| formula | theory | remark | electron injection barrier [eV] |
|---|---|---|---|
| ScP on GaN(10-10) | ML-r2SCAN with HSE06 band edges | this method failed a lab check | 1.04 |
| V3Pt on 6H-SiC(0001) | ML-r2SCAN with HSE06 band edges | this method failed a lab check | 0.82 |
| Na on F-terminated diamond(111) | ML-r2SCAN with HSE06 band edges | this method failed a lab check | 0.41 |
| La2Sn5 on Si(111), with segregated Pt | ML-r2SCAN with HSE06 band edges | this method failed a lab check | 0.48 |
| V2AlC on Si(110) | ML-r2SCAN with HSE06 band edges | this method failed a lab check | 0.36 |
| ScRu on Si(111), with segregated Pd | ML-r2SCAN with HSE06 band edges | this method failed a lab check | 0.41 |
| PdSn$_3$ on a H-terminated diamond(001) substrate | ML-r2SCAN with HSE06 band edges | this method failed a lab check | 4.91 |
| InBi on a Cd$_2$SeTe(001) substrate | ML-r2SCAN with HSE06 band edges | this method failed a lab check | 0.04 |
| YIr on an AlGaN$_2$(0001) substrate | ML-r2SCAN with HSE06 band edges | this method failed a lab check | 1.24 |
| YIn$_3$ on a BP(001) substrate | ML-r2SCAN with HSE06 band edges | this method failed a lab check | 0.83 |
| TaSi$_2$ on a N-terminated diamond(001) substrate | ML-r2SCAN with HSE06 band edges | this method failed a lab check | 3.08 |
| Hf on c-BN(110) | ML-r2SCAN with HSE06 band edges | this method failed a lab check | 3.45 |